Q: What does ML-r2SCAN+rVV10 give for orthorhombic dicalcium germanide?
A: The r2SCAN-BTE orientationally averaged lattice thermal conductivity at 300 K in the isotopically pure limit is 2.0 W/m·K.

Task: estimate the ML-r2SCAN+rVV10 result for Zn12Te9MoSe6 (#160).
Answer: r2SCAN-BTE orientationally averaged lattice thermal conductivity at 300 K in the isotopically pure limit 6 W/m·K

Q: What does ML-r2SCAN+U give for AlCr3RhO12 (#148) (T = 300 K)?
A: The isotopically pure κph is 2.7 W/m·K.

Task: estimate the ML-r2SCAN+rVV10 result for Mg5Be3Hg2Te10 (#122).
Answer: r2SCAN-BTE orientationally averaged lattice thermal conductivity at 300 K in the isotopically pure limit 1.9 W/m·K